Output of a DFT surrogate for materials that may not exist

In0.625Ga0.375As0.1875P0.8125–In0.5625Al0.4375As0.75Sb0.25 heterointerface, strained to In0.75Al0.25As (001); ML-HSE06+SOC (remark: this method failed a lab check); conduction band offset (In0.5625Al0.4375As0.75Sb0.25 relative to In0.625Ga0.375As0.1875P0.8125) 0.2 eV
MgSe0.6875Te0.3125/GaSb on GaSb(001); ML-HSE06+SOC (remark: this method failed a lab check); conduction band offset (GaSb relative to MgSe0.6875Te0.3125) -0.4 eV